ML-r2SCAN gives the (10-11) surface of La3Sc14Zn15Si2Ni (space group P-6m2) a surface energy of 1.36 J/m2.